Estimates, from a fitted model

For each compound: ML-estimated cell parameter a [nm]; ML-estimated thermal conductivity [W/(cm K)]; ML-estimated bulk modulus [GPa]; ML-estimated enthalpy of formation [eV/atom]
GdNiSbO [P4/nmm]: 0.405, 0.080, 84, -1.77
SrPdSb [No. 216]: 0.487, 0.201, 61, -0.96
Ir3GeB [No. 221]: 0.529, 0.096, 270, -0.21
SrSi3Rh [No. 107]: 0.427, 0.212, 97, -0.61
Zr0.95I0.05H2 [No. 139]: 0.410, 0.236, 112, -0.59
RbIn9Co1.7Mn0.3 [No. 191]: 0.96, 0.169, 53, -0.12
In1.3Cr0.7O3 [R-3c]: 0.534, 0.062, 191, -2.08
LiPd7 [Fm-3m]: 0.628, 0.60, 168, -0.15
K2Be3Cd2F12 [No. 198]: 1.01, 0.0163, 34.8, -3.11
SrAlCuSe3 [F-43m]: 0.73, 0.0094, 49.9, -1.33
LaCu0.48Zn0.52Sb2 [No. 129]: 0.437, 0.127, 68, -0.81
NdAg5Ni2P12O24 [Pn-3]: 1.08, 0.0165, 49.5, -1.97
Cu2BrN [No. 166]: 0.421, 0.0253, 46.5, 0.12
TiZn1.24Ga1.76 [No. 221]: 0.425, 0.437, 105, -0.39
K0.36Rb2.64Sb2Au3 [R-3m]: 0.66, 0.0065, 20.9, -0.42
GaCu4Se4Te4 [F-43m]: 0.85, 0.0286, 54, -0.23
La4NbCd [F-43m]: 1.08, 0.0164, 42.7, -0.10
Na5CeZn2Br12O24 [Pn-3]: 1.02, 0.0127, 31.9, -0.74
Rb2HfCl6 [Fm-3m]: 1.00, 0.0088, 14.5, -2.30
Lu26Rh8Mg9 [No. 127]: 1.23, 0.0436, 67, -0.47
Eu2Ge8Ru7 [No. 84]: 0.73, 0.054, 142, -0.48
N2Sr3 [No. 206]: 0.83, 0.0247, 61, -0.69
DyZnCuP2 [P-3m1]: 0.398, 0.0300, 84, -0.88
KAl [Fd-3m]: 0.95, 0.078, 18.4, -0.02
Mg3Zn5Al2O11 [F-43m]: 0.424, 0.097, 146, -2.56
Ni4OF6 [P42/nmc]: 0.575, 0.060, 121, -2.07
Eu3Ir4Si0.8Ge3.2 [No. 217]: 0.89, 0.0251, 125, -0.81
DyZrAs [No. 139]: 0.401, 0.107, 93, -1.15
SmNi2Ir2C [No. 139]: 0.502, 0.114, 203, -0.46
SrLa3Zr [No. 129]: 0.535, 0.058, 25.4, -0.04
MgB [No. 221]: 0.309, 0.96, 93, -0.15
Bi1.09Sb0.91YO4Cl [No. 123]: 0.387, 0.0171, 76, -2.21